monoclinic CaPb2RuO6 (space group P21/c), one calcium and one lead atom with their lattice sites swapped, charge: 0
functional: ML-r2SCAN
formation energy of a pair of neighbouring anti-site defects: 0.15 eV

tetragonal CaLaInO2 (space group I4mm), one calcium and one indium atom with their lattice sites swapped, charge: 0
functional: ML-r2SCAN
formation energy of a pair of neighbouring anti-site defects: 2.43 eV

orthorhombic Ti5AlSb3 (space group Pnma), one aluminum and one antimony atom with their lattice sites swapped, charge: 0
functional: ML-r2SCAN
formation energy of a pair of neighbouring anti-site defects: 0.87 eV

IrBi4 (space group I41/acd), Ir and Bi on each other's sites, charge: 0
functional: ML-r2SCAN
formation energy of a pair of neighbouring anti-site defects: 2.81 eV

orthorhombic Cu2SnTe3 (space group Imm2), one copper and one tin atom with their lattice sites swapped, charge: 0
functional: ML-r²SCAN+rVV10
formation energy of a pair of neighbouring anti-site defects: 1.06 eV

hexagonal MgGa2 (space group P63/mmc), one magnesium and one gallium atom with their lattice sites swapped, charge: 0
functional: ML-r2SCAN
formation energy of a pair of neighbouring anti-site defects: 0.89 eV

orthorhombic CaRhGe2 (space group Cmcm), one rhodium and one germanium atom with their lattice sites swapped, charge: 0
functional: ML-r2SCAN
formation energy of a pair of neighbouring anti-site defects: 1.04 eV

tetragonal GdYS2F2 (space group P4mm), one fluorine and one gadolinium atom with their lattice sites swapped, charge: 0
functional: ML-r2SCAN
formation energy of a pair of neighbouring anti-site defects: 7.03 eV

monoclinic LaCuC (space group C2/m), one lanthanum and one carbon atom with their lattice sites swapped, charge: 0
functional: ML-r2SCAN
formation energy of a pair of neighbouring anti-site defects: 5.20 eV

AlSi3C3 (space group P63/mcm), C and Al on each other's sites, charge: 0
functional: ML-r2SCAN
formation energy of a pair of neighbouring anti-site defects: 6.90 eV

tetragonal LiAlSi2GeC (space group P4), one germanium and one aluminum atom with their lattice sites swapped, charge: 0
functional: ML-r2SCAN
formation energy of a pair of neighbouring anti-site defects: 0.89 eV

cubic Cu2FeSn (space group Fm-3m), one tin and one iron atom with their lattice sites swapped, charge: 0
functional: ML-r2SCAN
formation energy of a pair of neighbouring anti-site defects: 0.75 eV

orthorhombic Ca3V2O8 (space group Cmce), one vanadium and one calcium atom with their lattice sites swapped, charge: 0
functional: ML-r2SCAN
formation energy of a pair of neighbouring anti-site defects: 4.93 eV

BaSnO3 (space group Pm-3m), Ba and Sn on each other's sites, charge: 0
functional: ML-r2SCAN
formation energy of a pair of neighbouring anti-site defects: 7.66 eV

Ca4Al2Zr2O11 (space group C2), Al and Zr on each other's sites, charge: 0
functional: ML-r2SCAN
formation energy of a pair of neighbouring anti-site defects: 0.72 eV

monoclinic Sb2Te3 (space group P21/m), one antimony and one tellurium atom with their lattice sites swapped, charge: 0
functional: ML-r²SCAN+rVV10
formation energy of a pair of neighbouring anti-site defects: 0.83 eV

monoclinic RbNaInRhO4 (space group Cm), one sodium and one rhodium atom with their lattice sites swapped, charge: 0
functional: ML-r2SCAN
formation energy of a pair of neighbouring anti-site defects: 1.33 eV

Pd5BiGe (space group P4/mmm), Pd and Bi on each other's sites, charge: 0
functional: ML-r2SCAN
formation energy of a pair of neighbouring anti-site defects: 2.06 eV

orthorhombic La2MoO6 (space group Ima2), one lanthanum and one molybdenum atom with their lattice sites swapped, charge: 0
functional: ML-r2SCAN
formation energy of a pair of neighbouring anti-site defects: 3.25 eV

tetragonal Y2Ir3PtSi4 (space group P-4m2), one yttrium and one iridium atom with their lattice sites swapped, charge: 0
functional: ML-r2SCAN
formation energy of a pair of neighbouring anti-site defects: 4.07 eV

orthorhombic KScSiS4 (space group Pnma), one scandium and one potassium atom with their lattice sites swapped, charge: 0
functional: ML-r²SCAN+rVV10
formation energy of a pair of neighbouring anti-site defects: 2.93 eV

HgGd2O4 (space group Pnma), Hg and Gd on each other's sites, charge: 0
functional: ML-r2SCAN
formation energy of a pair of neighbouring anti-site defects: 2.19 eV

orthorhombic Co2Ge (space group Fmmm), one cobalt and one germanium atom with their lattice sites swapped, charge: 0
functional: ML-r2SCAN
formation energy of a pair of neighbouring anti-site defects: 1.02 eV

cubic Be3HgS4 (space group P-43m), one beryllium and one mercury atom with their lattice sites swapped, charge: 0
functional: ML-r²SCAN+rVV10
formation energy of a pair of neighbouring anti-site defects: -0.02 eV